Predictions of a model fitted to DFT for real and hypothetical materials (not simulated directly).

Calculations on a-B–Si–Y–O (25.9 at.% B, 6.9 at.% Si, 5.8 at.% Y and 61.4 at.% O) with ML-r2SCAN (remark: a learned potential made the glass) yield a static dielectric constant of 5.79.
With ML-r2SCAN, we obtain for RuMo on top of a-SiO₂ (remark: a learned potential made the glass) a unrelaxed work of separation of 1.39 J/m².
Calculations on Rh₂Sn deposited on c-BN (110) with ML-r2SCAN with HSE06 band edges (remark: this method failed a lab check) yield an electron barrier of 2.86 eV.
Calculations on a (131) slab of Ag₄GeIn₂Zr₁₀ (space group Cmmm) with ML-r2SCAN yield a surface energy of 1.62 J/m2.
Calculations on MgZnBiTe2 (space group P21) with ML-r2SCAN+rVV10 yield a bulk modulus of 36.6 GPa.
Calculations on a (101̄0) slab of As₂CuLaZn (space group P3m1) with ML-r2SCAN yield an ionization energy of 3.88 eV.
Calculations on As₈B₂S₇Sr (space group I422) (temperature: 300) with ML-r2SCAN+rVV10 yield a mean lattice thermal conductivity with one isotope of each element at 300 K by the Boltzmann equation in r2SCAN of 0.63 W/(m K).
With ML-r2SCAN, we obtain for a dilute Pt solute in Ca (space group Fm-3m) a heat of solution from its element of -1.57 eV.
With ML-r2SCAN+rVV10, we obtain for a-Ge–Al–Zr–O–N (28.8 at.% Ge, 6.8 at.% Al, 2.3 at.% Zr, 41.6 at.% O and 20.5 at.% N) (remark: a learned potential made the glass) a density of 4.36 g/cm³.
Calculations on La9CSb5O4 (space group P4/n) with ML-r2SCAN+rVV10 yield a predicted band gap of 0.00 eV.
Calculations on ZrB₁₂ (100) [Fm3̄m]/CaF₂ (111) [Fm3̄m] with ML-r2SCAN+rVV10 with HSE06 band edges (remark: this method failed a lab check) yield an electron barrier of 3.02 eV.
Calculations on YGa₆ deposited on BP (110) with ML-r2SCAN yield an interface energy of 1.04 J/m².
Calculations on amorphous As63Al25Sc12 oxide with an ML model of a learned potential yield a density of 3.41 g/cm³.
Calculations on Ag₃Bi₆O₂₂ReSn₃Te (space group P1) with ML-r2SCAN+rVV10 yield a mean electron effective mass of 2.41 m_e.
Calculations on As₄K₂RbS₁₂Sb (space group P4nc) with ML-HSE06 yield a predicted band gap of 2.65 eV.
With ML-r2SCAN, we obtain for Ta and Pt on each other's sites in TaPt2 (space group Immm) (charge: 0) an energy to exchange two nearby atoms of 2.35 eV.
With ML-r2SCAN, we obtain for a (010) slab of Al₃Ca₂Hf₄ (space group Cmce) a surface energy of 0.92 J/m2.
Calculations on NbRh deposited on InP (100) with ML-r2SCAN with HSE06 band edges (remark: this method failed a lab check) yield an electron barrier of 0.35 eV.
With ML-r2SCAN, we obtain for Hg2As3P (space group C2) a formation energy of 0.03 eV/atom.
With ML-HSE06 + spin-orbit coupling, we obtain for an InAsP (62.5% P)/In₀.₈₁₂₅Al₀.₀₆₂₅Ga₀.₁₂₅As heterostructure grown on GaSb(001) (remark: this method failed a lab check) an electron barrier from the first layer into the second of -0.21 eV.
With ML-r2SCAN+rVV10, we obtain for Mo (110) deposited on C40-structured TaSi₂ (101̄1) (remark: this method failed a lab check) a work of separation of 4.32 J/m².
With ML-PBEsol, we obtain for BiS₄Sc₆ (space group Cmcm) a bulk modulus of 95 GPa.
With ML-r2SCAN, we obtain for amorphous SiO2/HfO2 with an oxide layer of 75% Ta and 25% Gd (remark: a learned potential made the glass; this method failed a lab check; the HfO2 is largely crystalline) a threshold shift of -0.173 V.
With ML-r2SCAN+rVV10 with HSE06 band edges, we obtain for a NbC (100) contact to 1L-MoS₂ (remark: this method failed a lab check) an electron barrier of 0.19 eV.